Predictions of a model fitted to DFT for possibly hypothetical materials (not first-principles results).

ML-r2SCAN+D3 gives amorphous Ge–As–Se (29 at.% Ge, 41 at.% As and 30 at.% Se) (remark: a learned potential made the glass) an energy of formation of -0.01 eV per atom.
ML-HSE06 on a learned potential's paths predicts that Zn migration by the vacancy mechanism in Sr2ZnO3 (C2/c) (charge: 2, path: the easiest) has an activation energy for migration of 2.97 eV.
ML-r2SCAN meta-GGA predicts that CrFe3Co4 (R-3m) has a K0 of 200 GPa.
ML-DFT-LDA predicts that Pt2Sb5(40-1) surface (C2/c) has a surface energy of 0.87 J m⁻².